Approximate values from a learned model for materials that may not exist (not first-principles results)

Task: estimate the ML-r²SCAN with HSE06's shift result for amorphous Al57Zr26La17 oxide (remark: a learned potential made the glass; this method failed a lab check).
Answer: estimated E_Tauc 5.61 eV

Q: What does ML-r²SCAN+rVV10 with HSE06 band edges give for the GaN(0001)A (P63mc)/BaNiO3(11-20) (P63/mmc) heterojunction?
A: The valence-band offset (GaN minus BaNiO3) is 0.93 eV.

Task: estimate the ML-r²SCAN result for V2O14Te3 (space group Pna21, #33).
Answer: compression modulus 61 GPa

Q: What does ML-r²SCAN give for the Ga2AsSb(001)/HfIr3 interface?
A: The energy per unit interface area is 0.80 J/m2.

Q: What does ML-r²SCAN+rVV10 give for C7H5I2PO (space group P212121, #19)?
A: The valence-band hole effective mass is 4.8 m0.

Q: What does ML-r²SCAN+rVV10 give for PuNpTl2Se4 (space group P2/m, #10) (at T = 300 K)?
A: The lattice thermal conductivity without isotope scattering is 1.10 W/(m K).

Task: estimate the ML-HSE06 result for ZrPt3Ni4O12 (space group Pc, #7).
Answer: estimated electronic band gap 2.82 eV

Task: estimate the ML-r²SCAN result for KNaB4O7 (space group Fdd2, #43).
Answer: elastic shear modulus 29.7 GPa

Q: What does ML-r²SCAN+rVV10 give for amorphous Hf60Ge22Sc18 oxide (remark: a learned potential made the glass)?
A: The mass per unit volume is 7.45 g/cc.

Task: estimate the ML-r²SCAN result for Ru2Si on 3C-SiC(001).
Answer: energy per unit interface area 1.61 J/m2

Q: What does ML-HSE06 give for S on the As site (S_As) in In5As3S3 (space group Pmm2, #25) (remark: further charges may be stable)?
A: The (1+/0) thermodynamic transition level above the valence band edge is 1.03 eV.

Q: What does ML-r²SCAN give for non-crystalline Ge–Sb–Se (41 at.% Ge, 37 at.% Sb and 22 at.% Se) (remark: a learned potential made the glass)?
A: The low-frequency dielectric constant is 30.4.

Q: What does ML-r²SCAN give for the a-ZrO2–Al3Sn interface (remark: a learned potential made the glass)?
A: The rigid work of separation is 1.81 J/m2.

Task: estimate the ML-r²SCAN+rVV10 with HSE06 band edges result for a P-on-Se substitution (P_Se) in CdCu2GeTe2Se2 (space group C2, #5) (remark: further charges may be stable).
Answer: acceptor ionization energy (0/1−) 0.03 eV

Q: What does ML-r²SCAN give for the (312) surface of ScZrF7 (space group Imm2) (from the bulk band edges)?
A: The ionisation energy is 11.01 eV.

Q: What does ML-r²SCAN give for the C3N4 (0001) surface (space group R-3m, #166)?
A: The ionisation energy is 7.68 eV.

Task: estimate the ML-r²SCAN result for crystalline Nb3VN4 on amorphous HfSiO4 with 4.5 O/nm² between them (remark: a learned potential made the glass).
Answer: rigid work of separation 2.47 J/m2

Task: estimate the ML-r²SCAN result for TaVAl6 (space group P3).
Answer: compression modulus 129 GPa

Task: estimate the ML-r²SCAN+rVV10 with HSE06 band edges result for the KLuS2(0001) (R-3m)/MgAl2O4(110) (Fd-3m) heterojunction.
Answer: valence-band offset (KLuS2 minus MgAl2O4) 4.38 eV

Q: What does ML-r²SCAN with HSE06's shift give for non-crystalline Hf0.73Pb0.19Al0.08Ox (remark: a learned potential made the glass; this method failed a lab check)?
A: The estimated E_Tauc is 4.12 eV.

Q: What does ML-r²SCAN give for Ca2Ti4GaCu3 (space group P-4m2)?
A: The unscreened plasma frequency is 2.01 eV.

Q: What does ML-r²SCAN+rVV10 with HSE06 band edges give for the Th2N2Te(102) (I4/mmm)/PbTiO3(100) (P4mm) heterojunction?
A: The valence-band offset (Th2N2Te minus PbTiO3) is 1.93 eV.

Task: estimate the ML-r²SCAN with HSE06's shift result for amorphous La38W32Zr15Al15 oxide (remark: a learned potential made the glass; this method failed a lab check).
Answer: estimated E_Tauc 4.48 eV

Task: estimate the ML-r²SCAN+rVV10 result for TiN(001)/ruthenium diboride-type RuB2(210) (remark: this method failed a lab check).
Answer: interfacial work of separation 2.09 J/m2